Compound; Symmetry; Case; Theory; Remark; Result
K2Ga6Ni3Ge; I4mm; (103) facet; ML-r2SCAN+rVV10; -; surface energy γ 0.78 J/m2
SrHf0.75Ge0.25O3/La0.5Y0.5ScO3 on Ba0.5Pb0.5TiO3(001); -; -; an ML model of a dielectric-dependent hybrid with spin–orbit coupling; this method failed a lab check; band offset VBM(SrHf0.75Ge0.25O3) − VBM(La0.5Y0.5ScO3) -0.53 eV
C5H6N3NaO7; P2_1/m; (100) facet, from the bulk band edges; ML-HSE06 hybrid DFT; -; ionization potential (IP) 6.91 eV
CrPdIrAl; F-43m; -; ML-r2SCAN meta-GGA; -; formation energy -0.54 eV per atom
crystalline YZrN2 on amorphous ZrO2; -; -; ML-r2SCAN meta-GGA; "a learned potential made the glass; this method failed a lab check"; effective work function (EWF) 3.41 eV
MgCdZn2O4; Pm; -; ML-HSE06 hybrid DFT; -; estimated energy band gap 2.30 eV
interface of β-Al0.5In0.25Ga1.25O3 with β-Al0.5Ga1.5O3 on β-In2O3(010); -; -; an ML model of a dielectric-dependent hybrid with spin–orbit coupling; this method failed a lab check; band offset VBM(β-Al0.5In0.25Ga1.25O3) − VBM(β-Al0.5Ga1.5O3) 0.02 eV
a-Sb11Te57S32 (at.%); -; -; an ML model of a learned potential; -; mass density (ρ) 5.05 g/cc